ML-r²SCAN+rVV10 gives CsTl3Hg2H4Cl4 [R3] a hole mass of 1.55 m_e.
ML-r²SCAN+rVV10 gives C18H6Zn2N14 [P2_1/c] a hole mass of 10.6 m_e.
ML-r²SCAN+U+rVV10 gives RbKCoCl4 [P2_1/m] a hole mass of 8.4 m_e.
an ML model of a calculation of effective masses (r²SCAN on HSE06's structure, without spin-orbit coupling) gives YIn3H8BrF3 [Fmm2] a mean hole mass of 0.65 mₑ.